ML-r2SCAN predicts that LiBaGe [Pnma] has an elastic modulus c12 of 17 GPa.